Estimates from a network trained on simulations for materials that may not exist (not calculations)

Sn2GaTi3 [R-3m], (0001) surface | ML-DFT-r2SCAN | specific surface energy: 1.19 J m-2
Pd3AgBi2Sb6(10-14) slab [R-3] | ML-DFT-r2SCAN | specific surface energy: 0.58 J m-2
Li2SrMg3Al2Te8(001) slab [P1] | ML-DFT-r2SCAN | specific surface energy: 0.35 J m-2
ordered Sn0.5Si0.5Cl4(100) slab [P2_13] | ML-r²SCAN+rVV10 | specific surface energy: 0.08 J m-2